Within ML-r²SCAN, triclinic Cl₆Cs₃F₄I₂RbZr₂ in P1 is found to have a mass density of 3.35 g/cm³.
Within ML-optB86b-vdW, monoclinic FOP in P2₁/m is found to have a mass density of 2.29 g/cm³.
Within ML-r²SCAN+rVV10, orthorhombic CoCuO₄V in Cmcm is found to have a mass density of 5.13 g/cm³.
OsPdPt4 in P4/mmm was studied in ML-r²SCAN, where its mass density equals 19.5 g/cm³.